Machine-learning estimates, not calculations

Crystal & Functional & Remark & Work of separation [J/m²] \\
\hline
orthorhombic RuB2(110)/cubic RbF(100) & ML-r2SCAN+rVV10 & this method failed a lab check: work of separation & 0.69 \\
tetragonal ZrAl3(001)/cubic Ba2MgWO6(100) & ML-r2SCAN+rVV10 & this method failed a lab check: work of separation & 2.33 \\